Surrogate-model predictions

{"formula": "monoclinic gallium sesquioxide", "sg": "#12", "case": "diffusion of interstitial tantalum, β-phase, charge state +2", "xc": "estimated r2SCAN", "migration barrier [eV]": 1.21}
{"formula": "α-quartz SiO2", "sg": "P3221", "case": "As on Si's site next to interstitial Cr", "xc": "ML-predicted HSE06", "association energy for neutral defects (energy released on pairing) [eV]": 2.95}
{"formula": "monoclinic hafnium(IV) oxide", "sg": "#14", "case": "defect pair of oxygen on the hafnium site and a substitutional tin impurity at the hafnium site", "xc": "ML-estimated HSE06", "remark": "shallow levels aren't counted", "(0/-) thermodynamic transition level above the valence band edge [eV]": 3.18}
{"formula": "4H-carborundum", "sg": "#186", "case": "defect pair of a carbon interstitial and interstitial chlorine", "xc": "ML-predicted HSE06", "association energy for Cᵢ⁰ + Clᵢ⁺ -> (Cᵢ–Clᵢ)⁺ (energy released on pairing) [eV]": 1.96}
{"formula": "gallium mononitride", "case": "defect pair of a substitutional scandium impurity at the gallium site and a substitutional tungsten impurity at the gallium site", "xc": "ML-predicted HSE06", "remark": "shallow levels aren't counted", "(+/0) thermodynamic transition level above the valence band edge [eV]": 2.9}
{"formula": "orthorhombic disilicon dinitride oxide", "sg": "#36", "case": "defect pair of interstitial carbon and interstitial cobalt", "xc": "estimated HSE06", "association energy for Cᵢ⁰ + Coᵢ⁺ -> (Cᵢ–Coᵢ)⁺ (energy released on pairing) [eV]": 1.04}
{"formula": "ZnSe", "sg": "F-43m", "case": "Co migration by the interstitial mechanism, zinc-blende, charge +1", "xc": "ML-HSE06", "migration barrier [eV]": 0.44}
{"formula": "Al2O3", "sg": "C2/m", "case": "As migration by the interstitial mechanism, θ-phase, charge +5", "xc": "ML-predicted HSE06", "migration barrier [eV]": 2.19}
{"formula": "Si3N4", "sg": "P63/m", "case": "S migration by the interstitial mechanism, β-phase, charge +2", "xc": "ML-predicted r2SCAN", "migration barrier [eV]": 0.59}
{"formula": "2H-moly disulfide", "sg": "#194", "case": "defect pair of a substitutional aluminum impurity at the molybdenum site and interstitial copper", "xc": "surrogate HSE06", "remark": "shallow levels aren't counted", "(-/2-) thermodynamic transition level above the valence band edge [eV]": 0.55}
{"formula": "monoclinic zirconium(IV) oxide", "case": "defect pair of a substitutional silicon impurity at the oxygen site and a substitutional tungsten impurity at the zirconium site", "xc": "ML-predicted HSE06", "remark": "shallow levels aren't counted", "(0/-) thermodynamic transition level above the valence band edge [eV]": 3.68}
{"formula": "monoclinic hafnium zirconate", "sg": "#7", "case": "defect pair of a substitutional scandium impurity at the hafnium site and a substitutional zinc impurity at the hafnium site, ordered alloy phase", "xc": "surrogate HSE06", "association energy for neutral defects (energy released on pairing) [eV]": 0.82}